Surrogate-model predictions

## alpha-quartz SiO2 [P3221], nearest-neighbor pair of a silicon vacancy and a phosphorus atom occupying an oxygen site
surrogate HSE06 results
binding energy (positive if they attract) (P_O(+1) + v_Si(0) → P_O–v_Si(+1)): 8.31 eV

## monoclinic HfO2, first-neighbour pair formed by the Lu_Hf substitutional defect and Se occupying one O site
ML-predicted HSE06 results
neutral-state association energy: 1.61 eV

## diamond, Sn on C's site next to interstitial Co
ML-predicted HSE06 results
pair binding energy at total charge 0: 0.3 eV

## HfZrO4 [Pc], Ti at a site normally held by Hf and the Li_Zr substitutional defect on neighbouring sites, an ordered alloy
ML-HSE06 results
binding energy (positive if they attract) (between neutral defects): 0.35 eV

## wurtzite GaN [P63mc], complex of Ti substituting for Ga and interstitial Cu
estimated HSE06 results
binding energy (positive if they attract) (Ti_Ga(0) + Cu_i(+1) → Ti_Ga–Cu_i(+1)): 0.49 eV

## tetragonal SrTiO3 [I4/mcm], one As atom in place of a host Ti atom next to Al at a site normally held by Ti
ML-estimated HSE06 results
binding energy (positive if they attract) (Fermi level at the conduction band's bottom): -0.01 eV

## 4H-SiC, Bi_C substitution paired with tin on the carbon site
estimated HSE06 results
binding energy (positive if they attract) (Bi_C(-1) + Sn_C(0) → Bi_C–Sn_C(-1)): -0.02 eV

## zinc-blende GaAs [F-43m], Be replacing a Ga atom paired with substitutional F on the As sublattice
ML-HSE06 results
complex binding energy, Be_Ga(-1) + F_As(+2) → Be_Ga–F_As(+1): 1 eV

## beta-Si3N4, complex of niobium at the silicon position and a vanadium interstitial defect
ML-predicted HSE06 hybrid DFT results
binding energy for (Nb_Si-vanadium_i)′′ from Nb_Si′ + vanadium_i′ (positive = bound): 1.63 eV

## diamond-cubic Ge [Fd-3m], nearest-neighbour configuration of the In_Ge substitutional defect and the C interstitial
estimated HSE06 results
charge-conserving binding energy for In_Ge(-1) + C_i(0) → In_Ge–C_i(-1): 0.47 eV

## monoclinic ZrO2, C on Zr's site next to interstitial Cu
ML-HSE06 results
binding energy of the pair in charge state +4: 1.06 eV

## bixbyite In2O3, C on O's site next to interstitial Cl
ML-predicted HSE06 results
binding energy evaluated at the conduction band's bottom: 0.73 eV